Estimates, from a fitted model

# ML-estimated atomic volume Ω [Å³]
SeCONF5 14.12
Pd3SeO5 13.64
ZrB6 9.09
In2Pd 20.9
Li2Bi3S4BrCl2 23.9
Na2Ni12As7 13.56
Rb2KFeCl6 28.6
H8Au5C3 12.09
Ca5MnGe9Ba9S33 25.9
Os4P13Se2O12 16.38
Cs3Eu2I9 47.0
Ca3TaGa3(TiS7)2 21.5
Li2AlTl 17.78
Tm2Ru3Ge5 16.91
Tl2Sr(TeS4)2 26.6
KGe2AuC2 22.1
KMoClO3 18.43
RbC2N2F 18.23
KTeH12P4 15.04
HfSe3S8 25.5
Mo2N2O 10.90
Na2Ni 25.9
ZnHN 11.40
Zn3Rh4(OCl)6 15.98
Br2Ca2CuS2 23.9
CeMnGe3 19.01
CoRhO3 10.09
K8GaAs4I3O 34.6
Ga7O10 (R32, no. 155) 10.03
Si5H8Br4 19.14
Sr2EuSnP 32.3
AgGd2 (Pnma, no. 62) 27.7